ML-r²SCAN+rVV10 gives ordered SbSeI4.5Cl4.5 (R-3m) an electron band mass of 0.81 m_0.